Surrogate-model predictions

1. beta-Ga2O3, complex of an As_O substitution and Be replacing a Ga atom: ML-estimated HSE06 binding energy in the neutral charge state 2.2 eV
2. ZnSe, substitutional Nb on the Zn sublattice diffusing with a Zn vacancy in the +1 charge state, zinc-blende: surrogate r2SCAN kinetic barrier to long-range diffusion 1.72 eV
3. tetragonal SnO, In on the Sn site next to an In_Sn substitution: ML-HSE06 binding energy with the Fermi level at mid-gap -0.23 eV
4. LaAlO3 (R-3c), Au_int in the +1 charge state, rhombohedral: ML-estimated r2SCAN migration energy 1.12 eV
5. 4H-SiC, nearest-neighbor pair of Si in place of one C atom and Pd in place of one Si atom: ML-predicted HSE06 stabilization energy of the pair in Pd_Si(0) + Si_C(0) → Pd_Si–Si_C(0) 1.32 eV
6. GaP, interstitial vanadium diffusion, q=+1: ML-estimated r²SCAN migration barrier 1.07 eV
7. polar orthorhombic HfO2, Ta on Hf's site next to interstitial Fe: ML-predicted HSE06 (remark: shallow levels aren't counted) +3/+2 level relative to the VBM 2.54 eV
8. Al2O3 (R-3c), As(i) in charge state 0, corundum: ML-r2SCAN diffusion barrier 1.62 eV
9. rock-salt MgO, F on the O sublattice paired with an interstitial Na atom at nearest-neighbour distance: ML-estimated HSE06 charge-neutral pair binding energy 0.36 eV
10. cubic Sc2O3 (Ia-3), Mo on Sc's site next to N on O's site: ML-predicted HSE06 (remark: shallow levels aren't counted) transition level above valence band (0/-1) 4.74 eV
11. Hf0.5Zr0.5O2 in hafnia's polar orthorhombic form, with Hf and Zr in alternate (001) planes, complex of S replacing an O atom and a vacant Hf site: ML-predicted HSE06 (remark: shallow levels aren't counted) transition level above valence band (-2/-4) 3.28 eV
12. bulk 2H-WSe2, Ti replacing a W atom next to a Zn_W substitution: ML-estimated HSE06 (remark: shallow levels aren't counted) energy of the -1/-2 transition above the valence band top 0.74 eV